Estimates from a network trained on simulations for materials that may not exist:

When SrCaSn (space group Pnma) (at 300 K) is calculated with ML-r2SCAN meta-GGA, the lattice thermal conductivity κ_pure of isotopically pure material is 2.03 W/mK.
When PbSnS2 (space group P21/c) (temperature: 300) is calculated with ML-r²SCAN+rVV10, the r2SCAN-BTE orientationally averaged lattice thermal conductivity at 300 K in the isotopically pure limit is 1.26 W/mK.
We ran ML-r2SCAN meta-GGA on Sr2B2N3I (space group P21) and found that its r2SCAN-BTE orientationally averaged lattice thermal conductivity at 300 K in the isotopically pure limit is 1.76 W/mK.
We ran ML-r2SCAN meta-GGA on Sr2Sb2O7 (space group Fd-3m) (at 300 K) and found that its lattice thermal conductivity κ_pure of isotopically pure material is 7.9 W/mK.
When Te8As7PS4 (space group R3) (for T = 300 K) is calculated with ML-r2SCAN meta-GGA, the lattice thermal conductivity κ_pure of isotopically pure material is 0.65 W/mK.
When CaCdMgSb2 (space group P3m1) (temperature: 300) is calculated with ML-r2SCAN meta-GGA, the r2SCAN-BTE orientationally averaged lattice thermal conductivity at 300 K in the isotopically pure limit is 2.15 W/mK.
We ran ML-r2SCAN meta-GGA on Er3NS3 (space group Pnma) (at 300 K) and found that its lattice thermal conductivity κ_pure of isotopically pure material is 3.04 W/mK.
We ran ML-r2SCAN meta-GGA on ZnBe2Te3 (space group Cc) and found that its r2SCAN-BTE orientationally averaged lattice thermal conductivity at 300 K in the isotopically pure limit is 19.8 W/mK.